# Learned estimates of DFT results for real and hypothetical materials (not calculations)

[ML-r2SCAN+rVV10 shifted to the HSE06 gap] C4H14La2N2Se5 in C2/c: predicted energy difference ΔE (absorption onset minus band gap) = 0.104 eV
[ML-r2SCAN shifted to the HSE06 gap] LuGe4Rh2O17F in No. 2: predicted energy difference ΔE (absorption onset minus band gap) = 0.051 eV
[ML-r2SCAN+U+rVV10 shifted to the HSE06 gap] K2VBr6 in C2/m: predicted energy difference ΔE (absorption onset minus band gap) = 0.177 eV
[ML-r2SCAN shifted to the HSE06 gap] Tl2NaRuF6 in P21/c: predicted energy difference ΔE (absorption onset minus band gap) = 0.919 eV
[ML-r2SCAN shifted to the HSE06 gap] Li4BaP2 in No. 141: predicted energy difference ΔE (absorption onset minus band gap) = 0.441 eV
[ML-r2SCAN+rVV10 shifted to the HSE06 gap] K2Sn2Se5 in No. 15: predicted energy difference ΔE (absorption onset minus band gap) = 0.181 eV
[ML-r2SCAN+U shifted to the HSE06 gap] Ta3V(PO4)6 in No. 1: predicted energy difference ΔE (absorption onset minus band gap) = 0.383 eV
[ML-r2SCAN shifted to the HSE06 gap] NaK2GaF6 in No. 225: predicted energy difference ΔE (absorption onset minus band gap) = 0.357 eV
[ML-r2SCAN+rVV10 shifted to the HSE06 gap] Pt3Hf4SnS16 in No. 82: predicted energy difference ΔE (absorption onset minus band gap) = 0.173 eV
[ML-r2SCAN+U shifted to the HSE06 gap] PrVO3 in P21/c (remark: 4f levels left out): predicted energy difference ΔE (absorption onset minus band gap) = 0.093 eV
[ML-r2SCAN+rVV10 shifted to the HSE06 gap] Rb2MgF3Cl in No. 71: predicted energy difference ΔE (absorption onset minus band gap) = 0.121 eV
[ML-r2SCAN shifted to the HSE06 gap] CeAsN3 in No. 63: predicted energy difference ΔE (absorption onset minus band gap) = 0.162 eV
[ML-r2SCAN+rVV10 shifted to the HSE06 gap] K2TiP2 in P3: predicted energy difference ΔE (absorption onset minus band gap) = 0.096 eV
[ML-r2SCAN+rVV10 shifted to the HSE06 gap] C4H16FN8NpO6 in No. 15: predicted energy difference ΔE (absorption onset minus band gap) = 0.338 eV
[ML-r2SCAN+rVV10 shifted to the HSE06 gap] Ca2YInTe5 in No. 36: predicted energy difference ΔE (absorption onset minus band gap) = 0.141 eV
[ML-r2SCAN+rVV10 shifted to the HSE06 gap] Rb2CdCl3F in Immm: predicted energy difference ΔE (absorption onset minus band gap) = 0.473 eV
[ML-r2SCAN+rVV10 shifted to the HSE06 gap] C5K4CuN3O in No. 62: predicted energy difference ΔE (absorption onset minus band gap) = 0.068 eV
[ML-r2SCAN shifted to the HSE06 gap] AgNbO3 in No. 63: predicted energy difference ΔE (absorption onset minus band gap) = 0.208 eV
[ML-r2SCAN+rVV10 shifted to the HSE06 gap] Na3Mo2PbIO9 in No. 35: predicted energy difference ΔE (absorption onset minus band gap) = 0.110 eV
[ML-r2SCAN+rVV10 shifted to the HSE06 gap] SnSbTeSeI in P21: predicted energy difference ΔE (absorption onset minus band gap) = 0.210 eV
[ML-r2SCAN shifted to the HSE06 gap] Li2HfSe2O in No. 71: predicted energy difference ΔE (absorption onset minus band gap) = 0.381 eV
[ML-r2SCAN+rVV10 shifted to the HSE06 gap] Mo3Co4ZnGe4 in No. 121: predicted energy difference ΔE (absorption onset minus band gap) = 0.397 eV
[ML-r2SCAN shifted to the HSE06 gap] Ca2BiVO6 in No. 225: predicted energy difference ΔE (absorption onset minus band gap) = 0.160 eV
[ML-r2SCAN+rVV10 shifted to the HSE06 gap] CsAuPuSe3 in Cmcm: predicted energy difference ΔE (absorption onset minus band gap) = 0.259 eV